Approximate values: calculated results with some random noise added.

System: I4/mmm WSi₂ (110) on Pbca PdS₂ (001) (remark: this method failed a lab check: work of separation); functional: approximate r²SCAN+rVV10; separation work: 1.48 J/m^2.
Q: What is the approximate r²SCAN+rVV10 separation work for R32 Ni₃Se₂ (101̄1) on Pbam PbZrO₃ (001) (remark: this method failed a lab check: work of separation)? A: about 0.39 J/m^2.
[approximate r²SCAN+rVV10] The ideal work of separation (W_sep) for TiAl(101) on Sr-ended SrZrO3(101) (orthorhombic perovskite structure) (remark: this method failed a lab check: a work of adhesion's change between two substrates) is about 1.33 J/m^2.
Q: What is the approximate r²SCAN+rVV10 separation work for Fm3̄m PbS (110) on Fd3̄m La₂Zr₂O₇ (110)? A: about 0.5 J/m^2.
Estimated separation work for I4/mmm MoSi₂ (101) on P3̄m1 CaMg₂Bi₂ (0001) (remark: this method failed a lab check: work of separation) (approximate r²SCAN+rVV10): about 1.56 J/m^2.
The approximate r²SCAN+rVV10 prediction for the separation work of F4̄3m CdTe (100) on P4/nmm PbBrF (001) is about 0.19 J/m^2.
Within the approximate r²SCAN+rVV10 approximation, the separation work for Pm3̄m CsAu (110) on P4̄3n Ag₃PO₄ (110) takes the value 1.63 J/m^2.
